Surrogate-model predictions for known or invented materials (not first-principles results)

formula & symmetry & case & method & remark & result \\
\hline
SrTeO4 & Pnc2 & - & ML-DFT-r2SCAN & - & energy separation to the next conduction band 1.59 eV \\
PmS$_{3}$Tb & Pna2$_{1}$, No. 33 & - & ML-DFT-r2SCAN & - & vib. free energy (1000 K) -385 meV/atom \\
Ag$_{2}$Bi$_{2}$Pt$_{3}$ & P2$_{1}$/c, No. 14 & - & ML-DFT-r2SCAN & - & ρ$_{0λ}$ product 19.3 ×10⁻¹⁶ Ω m² \\
Ca$_{3}$PtSc$_{2}$ & Cmmm, No. 65 & - & ML-DFT-r2SCAN & - & lowest plasmon energy ħω_pl 10.3 eV \\
Cd$_{2}$FHg$_{5}$Sb$_{5}$ & Cmcm, No. 63 & - & ML-r2SCAN+rVV10 & - & ε″ (interband, 0.75 eV) 12.5 \\
F$_{6}$IV & P-1, No. 2 & - & ML-r2SCAN+U & - & molecular-field ordering temperature 10.4 K \\
GdFeO3-type O$_{3}$VY & - & - & ML-r2SCAN+U & - & vib. free energy (298 K) 43 meV/atom \\
O$_{8}$RbS$_{2}$Sc & P-3m1, No. 164 & - & ML-DFT-r2SCAN & - & below-gap reflectance 0.0491 \\
La6Pt5Cu & P-1 & - & ML-DFT-r2SCAN & - & E$_{coh}$ 5.73 eV/atom \\
Au$_{2}$Mg$_{9}$Sr & I4$_{1}$/amd, No. 141 & - & ML-DFT-r2SCAN & - & hyperbolic window width 0.000 eV \\
Ga$_{21}$Mg$_{3}$Sn$_{3}$Sr$_{2}$ & P-62m, No. 189 & - & ML-DFT-r2SCAN & - & N(E$_{F}$) 0.381 per eV per atom \\
Ag$_{2}$BeGeS$_{4}$ & I-4, No. 82 & P-for-Ge substitution, optimal growth conditions for forming the defect & ML-r2SCAN with HSE06 band edges & further charges may be stable & E$_{f}$(q = +1, E$_{F}$ = E$_{VBM}$) -0.50 eV \\
monoclinic AuZr3N3 & P21/m & - & ML-DFT-r2SCAN & - & ε″ (interband, 1.25 eV) 31.7 \\
Br$_{6}$KThTl & P312, No. 149 & - & ML-r2SCAN+rVV10 shifted to the HSE06 gap & - & ideal PCE at 0.5 μm absorber thickness (direct transitions only) 0.0 % \\
BiNbO4 & P2/c & - & ML-r2SCAN shifted to the HSE06 gap & - & long-wavelength limit of the optical refractive index n$_{∞}$ 2.38 \\
O$_{24}$P$_{6}$TeV$_{5}$ & R3, No. 146 & - & ML-r2SCAN+U & - & energy difference from the first conduction band to the next with the same spin 0.04 eV \\
Rh3ZnGa12 & P4/mmm & - & ML-DFT-r2SCAN & - & E$_{coh}$ 3.53 eV/atom \\
Bi$_{4}$SnZr$_{3}$ & P3m1, No. 156 & - & ML-DFT-r2SCAN & - & ε″ (interband, 1.25 eV) 24.2 \\
Fe3P4Pt11 & C2/m & - & ML-r2SCAN+rVV10 & - & FM stabilisation energy against the most favourable competing order -7 meV per magnetic atom \\
B$_{2}$Br$_{9}$GaI$_{3}$Li$_{3}$ & P1, No. 1 & - & ML-r2SCAN+rVV10 shifted to the HSE06 gap & - & direct-transition absorption coefficient α(589 nm) 0.0 per μm \\
Fe$_{2}$GeHf$_{2}$Si & Pmc2$_{1}$, No. 26 & - & ML-DFT-r2SCAN & - & total magnetic moment per atom 0.518 Bohr magnetons per atom \\
AlLuO$_{12}$V$_{2}$Zr$_{2}$ & C2/m, No. 12 & - & ML-r2SCAN+U & - & molecular-field ordering temperature 14.1 K \\
AgGaMg$_{2}$Se$_{4}$ & I-42m, No. 121 & - & ML-r2SCAN+rVV10 shifted to the HSE06 gap & - & optical anisotropy Δn (589 nm) 0.048 \\
Sr2MnSe2F2 & P-4m2 & - & ML-r2SCAN+rVV10 & - & dE_g/dP 2 meV/GPa \\